| formula | symmetry | theory | result |
|---|---|---|---|
| Ag2NiF4 | I4/mmm | ML-r2SCAN shifted to the HSE06 gap | E_onset (direct absorption, α = 1/μm) 4.1 eV |
| Mg2GaNbO6 | R3 | ML-r2SCAN | estimated change in band gap per unit volumetric strain -1.8 eV |